Estimated by a model fitted to DFT

| formula | space group | case | theory | result |
|---|---|---|---|---|
| 3C-CSi | F4̄3m, #216 | chromium interstitial adjacent to a vacant silicon site | ML-estimated HSE06 | binding energy Eb (energy released on pairing) for neutral pair from neutral constituents 4.67 eV |
| polar orthorhombic HfO₂ | Pca2₁, #29 | scandium dopant on a hafnium site adjacent to a cadmium dopant on a hafnium site | ML-predicted HSE06 | binding energy Eb (energy released on pairing) for neutral pair from neutral constituents 0.73 eV |
| diamond cubic Si | Fd-3m | interstitial Mn next to interstitial Na | estimated HSE06 | binding energy Eb (energy released on pairing) for Fermi energy at the valence band edge -0.46 eV |
| α-quartz O₂Si | - | sodium interstitial adjacent to a fluorine interstitial | surrogate HSE06 | binding energy Eb (energy released on pairing) for Fᵢ⁻ + Naᵢ⁺ -> (Fᵢ–Naᵢ)⁰ 1.41 eV |
| wurtzite GaN | P6₃mc, #186 | beryllium interstitial adjacent to a tantalum dopant on a gallium site | ML-predicted HSE06 | binding energy Eb (energy released on pairing) for Ta_Ga⁰ + Beᵢ²⁺ + 2 e⁻ -> (Ta_Ga–Beᵢ)⁰ 0.79 eV |